# Surrogate-model predictions for real and hypothetical materials

When Fm-3m ZrN(100) on P4/nmm CaHCl(001) is calculated with ML-r2SCAN+rVV10 with HSE06 band edges (remark: this method failed a lab check), the n-type Schottky barrier is 0.28 eV. We ran ML-r2SCAN+rVV10 with HSE06 band edges on the Pbcn W2C(101)/Fm-3m NiO(100) contact (remark: this method failed a lab check) and found that its n-type Schottky barrier is 2.37 eV. When the Fm-3m Au(110)/Pm-3m CsPbF3(110) contact is calculated with ML-r2SCAN+rVV10 with HSE06 band edges (remark: this method failed a lab check), the n-type Schottky barrier is 1.90 eV. When the P63/mmc Sr(0001)/Fm-3m KF(100) contact is calculated with ML-r2SCAN+rVV10 with HSE06 band edges (remark: this method failed a lab check), the n-type Schottky barrier is 0.84 eV. We ran ML-r2SCAN+rVV10 with HSE06 band edges on the P-3m1 Ni2In3(10-10)/C2/c LiTa3O8(110) contact (remark: this method failed a lab check) and found that its n-type Schottky barrier is 0.50 eV. We ran ML-r2SCAN+rVV10 with HSE06 band edges on P4/mmm FePt(100) on Fm-3m LiF(100) (remark: this method failed a lab check) and found that its n-type Schottky barrier is 5.11 eV. When P4/mmm TiAlN2(001) [rock salt (100)] on Fm-3m Na2O(111) is calculated with ML-r2SCAN+rVV10 with HSE06 band edges (remark: this method failed a lab check), the n-type Schottky barrier is 0.14 eV. When the P63/mmc V2AlC(0001)/Ibam Ba2ZnBi2(011) contact is calculated with ML-r2SCAN+rVV10 with HSE06 band edges (remark: this method failed a lab check), the n-type Schottky barrier is 0.18 eV.